Predictions of a model fitted to DFT for materials that may not exist:

compound & symmetry & system & theory & remark & result \\
\hline
amorphous ZrBaAlON (27.9 at.% Zr, 8 at.% Ba, 2.3 at.% Al, 50.6 at.% O and 11.1 at.% N) & - & - & ML-r²SCAN with HSE06's shift & a learned potential made the glass; this method failed a lab check & estimated E$_{Tauc}$ 3.77 eV \\
Y2OSe2 & P4/nmm & (102) surface, from the bulk band edges & ML-HSE06 & - & E$_{vac}$ − E$_{VBM}$ 5.34 eV \\
NaIr$_{2}$Si$_{2}$ & I4/mmm & - & ML-r²SCAN+D4 & - & shear modulus μ 68 GPa \\
ErLaO2(O2) & Cm & temperature: 300 & ML-r2SCAN & - & average lattice thermal conductivity κ$_{L}$ at 300 K without isotope scattering (Boltzmann transport equation, r2SCAN) 9.6 W/m-K \\
Hf$_{2}$H$_{15}$SN$_{9}$O$_{12}$ & P$\bar{1}$ & - & ML-r²SCAN+rVV10 & - & CBM effective mass 12.9 m_0 \\
Ge$_{2}$Ce$_{3}$V$_{5}$N$_{10}$ & C2/m & - & ML-PBEsol & - & B$_{0}$ 221 GPa \\
Hf$_{2}$Cd$_{2}$InF$_{15}$ & P1 & - & ML-r2SCAN & - & CBM effective mass 0.66 m_0 \\
Ga$_{7}$BN$_{8}$ & Cm & Si substituting for Ga ($\mathrm{Si_{Ga}}$) & ML-r²SCAN with HSE06 band edges & further charges may be stable & donor level (+/0) above E$_{v}$ 3.40 eV \\
Sn$_{14}$H$_{30}$O$_{22}$S$_{2}$Zn & P$\bar{1}$ & - & ML-r²SCAN+rVV10 & - & formation energy -0.98 eV/atom \\
monoclinic Ba1 Ca1 In8 O14 & C2/c & (11$\bar{2}$) surface plane, from the bulk band edges & ML-HSE06 & - & E$_{vac}$ − E$_{VBM}$ 6.92 eV \\
AlAs0.0625P0.9375/In0.5Al0.5As0.125P0.875 on InP(001) & - & - & ML-HSE06 + SOC & this method failed a lab check & CBO (In$_{0.5}$Al$_{0.5}$As$_{0.125}$P$_{0.875}$ relative to AlAs$_{0.0625}$P$_{0.9375}$) 0.40 eV \\
La$_{12}$Ga$_{20}$O$_{47}$Te & P1 & - & ML-HSE06 & - & estimated band gap E$_{g}$ 3.16 eV \\